Approximate values: calculated results with some random noise added.

Estimated pairing energy (neutral defects, isolated defects minus complex) for Si_Hf–V_O in ordered Hf0.5Zr0.5O2 (Pc, an ordered alloy) (approximate HSE06 hybrid DFT): about 0.41 eV.
Applied to a Σ = 11 (332) CSL boundary in copper with O inserted in void 2 and S in place of the tightly packed Cu atom, approximate r2SCAN (Ansatz, relaxing) gives the E_seg per defect as about -0.7 eV.
According to approximate PBE0, the pairing energy (N_O^{+4} + H_i^{+1} → (N_O–H_i)^{+5}, isolated defects minus complex) for N_O–H_i in monoclinic hafnium oxide (P2_1/c) (remark: the host may rearrange around N_O–H_i(+5); N_O–H_i(+5) may not be converged) equals -0.7 eV.
Entry for the orthorhombic CuSbS2(001)/cubic GeTe(111) heterointerface: approximate r2SCAN+rVV10 with HSE06 band edges VBM of CuSbS2 relative to GeTe = -0.7 eV.
At the approximate HSE06 hybrid DFT level, the metastable transition level ε(+1/0) measured down from the CBM for C_O–Ga_Al in α-alumina (R-3c) is 5.54 eV.
The approximate r2SCAN meta-GGA unrelaxed Wad for largely disordered Sc3Os in contact with ZrO2, with 4.5 interfacial O atoms per nm² (remark: a learned potential made the glass) is 4.4 J/m^2.
The approximate r2SCAN meta-GGA functional places the transition level ε(−3/−7) measured from the VBM for C_Si–O_N in β-silicon nitride (remark: some electrons of C_Si–O_N(-3) may be the host's own; C_Si–O_N(-7) can rearrange into a lower defect; the host may rearrange around C_Si–O_N(-7); C_Si–O_N(-7) may not be converged; some electrons of C_Si–O_N(-7) may be the host's own) at 5.14 eV.
Approximate HSE06 hybrid DFT predicts the pairing energy (Sn_Hf^{0} + V_Hf^{-1} → (Sn_Hf–V_Hf)^{-1}, isolated defects minus complex) for Sn_Hf–V_Hf in m-hafnium oxide (remark: the host may rearrange around Sn_Hf–v_Hf(-1); Sn_Hf–v_Hf can rearrange into a lower defect; the host may rearrange around v_Hf(-1)) to be about 0.43 eV.
Modelling tin in cobalt at 400 K with approximate r2SCAN meta-GGA, one finds that the intergranular segregation free energy is about -0.71 eV.
With approximate HSE06 hybrid DFT, the pairing energy (neutral defects, isolated defects minus complex) for Ge on Zr's site next to interstitial F in monoclinic ZrO2 (P21/c) (remark: Ge_Zr–F_i can rearrange into a lower defect; the host may rearrange around F_i(0); F_i can rearrange into a lower defect) is about 0.76 eV.
The value we adopt for the approximate HSE06 hybrid DFT dopant segregation energy (interface minus Si bulk) of Ge on (001) Si with Tl substitution for either Ge or Si at the interface (1.69×10¹⁴ per cm²) is about -0.5 eV.
The approximate r2SCAN meta-GGA result for the impurity segregation energy (interface minus bulk InP) of Sn in place of Ga or In at the interface of In0.5Ga0.5As on InP(001) (1.43×10¹⁴ per cm²) is about -0.12 eV.
Our approximate HSE06 hybrid DFT estimate of the transition level ε(+4/+2) measured from the VBM for C on N's site next to Ca on Ga's site in wurtzite GaN (P63mc) (remark: C_N–Ca_Ga(+4) may not be converged) is 0.67 eV.
Note on ScIn3 on O-terminated diamond(110) (remark: this method failed its lab check): Schottky barrier height for electrons with approximate r2SCAN with HSE06 band edges is 4.63 eV.
For the wurtzite-stannite Cu2CdSiSe4(010)/orthorhombic BaZnOS(001) heterointerface, the approximate r2SCAN+rVV10 with HSE06 band edges CBM of Cu2CdSiSe4 relative to BaZnOS is about -1.83 eV.
The approximate r2SCAN with HSE06 band edges result for the Schottky barrier height for holes of NbPd3 on AlGaN2(000-1) (remark: this method failed its lab check) is about 1.91 eV.
We consider monolayer HfS2 on Fe(110), for which the approximate r2SCAN+rVV10 work per unit area to rigidly separate the interface is 1.93 J/m^2.
